# ML estimates for possibly hypothetical materials (not calculations)

AgF₆V (P1̄, #2)
functional: ML-r2SCAN+U and HSE06
static k value: 8.1

Ca₂₄O₃₆ReRu₅ (P3̄, #147)
functional: ML-r2SCAN
static k value: 14.9

GaInO₃ (R3̄c, #167)
functional: ML-r2SCAN
static k value: 15.1

CdKNaO₄Sn (I4̄, #82)
functional: ML-r2SCAN
static k value: 7.9

MgMoN₄NaY (P2₁/c, #14)
functional: ML-r2SCAN
static k value: 12.6

AlCaN₅Sr₂W (P1̄, #2)
functional: ML-r2SCANh
static k value: 12.8

BrDyS (Pmmn, #59)
functional: ML-r2SCAN and r2SCAN+rVV10
static k value: 9.5

BaFePr₂S₅ (P1̄, #2)
functional: ML-r2SCAN+U and PBEsol+U
static k value: 21.1

AlGdO₄Ra (P2/m, #10)
functional: ML-r2SCAN
static k value: 18.4

Ca₆N₂Te₃ (I4/mmm, #139)
functional: ML-r2SCAN and r2SCAN+rVV10
static k value: 14.7

GeH₂Lu₂O₈Si (P1̄, #2)
functional: ML-r2SCAN
static k value: 9.2

Br₆KNaPb₂ (R3, #146)
functional: ML-r2SCAN and r2SCAN+rVV10
static k value: 11.8

CaF₂GeTi (P3m1, #156)
functional: ML-r2SCAN
static k value: 40.2

SSeTe₂Zn₄ (I4̄2m, #121)
functional: ML-r2SCAN and r2SCAN+rVV10
static k value: 10.0

BeCu₂Ge₃SeTe₅ (P1̄, #2)
functional: ML-r2SCAN and r2SCAN+rVV10
static k value: 17.6

Ca₄MgSrTe₆ (P4̄, #81)
functional: ML-r2SCAN and r2SCAN+rVV10
static k value: 13.2

Ca₇HgO₁₆Sr₈ (Fmmm, #69)
functional: ML-r2SCAN
static k value: 20.5

Lu₂O₅Ti (Cmcm, #63)
functional: ML-r2SCAN and HSE06
static k value: 16.6

O₅TiU (C2/c, #15)
functional: ML-r2SCAN
static k value: 39.1

Mg2Sn2As3P (C2)
functional: ML-r2SCANh
static k value: 11.1

O₁₁PtTb₆ (Cmc2₁, #36)
functional: ML-PBE0
static k value: 15.4

BeBi₃P₃S (Pmn2₁, #31)
functional: ML-HSEsol
static k value: 34.3

AgAlO₄Si (I4̄, #82)
functional: ML-r2SCAN
static k value: 5.97

Fe₄MgNiO₈ (R3m, #160)
functional: ML-r2SCAN+U and HSE06
static k value: 13.7

Ag₂O₄Pu (P2/m, #10)
functional: ML-r2SCAN and r2SCAN+rVV10
static k value: 13.3

Al₂C₆CaN₁₆Si₄ (P1, #1)
functional: ML-r2SCAN
static k value: 6.7

B₂HfO₆Sn (Fdd2, #43)
functional: ML-r2SCAN
static k value: 17.0

O₂SSr₃ (P3̄m1, #164)
functional: ML-r2SCAN and r2SCAN+rVV10
static k value: 13.0

C₂HfMnO₆Rb₂ (C222, #21)
functional: ML-r2SCAN+U, with HSE06's ε∞
static k value: 9.2

AgHNd₂O₃ (P1, #1)
functional: ML-r2SCAN
static k value: 16.3

AlO₁₂P₃Sc₂ (C2, #5)
functional: ML-r2SCANh
static k value: 7.8

ordered Mg₀.₂Cd₀.₈Se (R3m, #160)
functional: ML-r2SCAN and r2SCAN+rVV10
static k value: 9.0